Estimates, from a fitted model

For each compound: ML-estimated electron affinity χ [electron-volts]; ML-estimated thermal conductivity [W/(m K)]
hafnium zirconium oxide Hf0.8Zr0.2O2 is 2.4 4.45
BaAg2GeTe4 is 4.3 0.52
EuPr2Ge2Se4S4 is 4.0 0.94
P0.99Sb0.01 is 4.0 18.5
GdLuO5Zr is 1.6 2.31
sodium potassium fluoride Na0.7K0.3F is -0.23 6.2
Tl3Sb7O19 is 3.2 4.72
strontium copper tin telluride SrCu2SnTe4 is 4.1 0.93